Machine-learning estimates, not calculations

{"formula": "BaAgP(10-12)/samarium oxysulfide (0001) stack", "xc": "ML-predicted r2SCAN+rVV10", "work of separation [J m-2]": 0.7}
{"formula": "TiRe(100)/VTc(111) stack", "xc": "ML-predicted r2SCAN+rVV10", "work of separation [J m-2]": 6.1}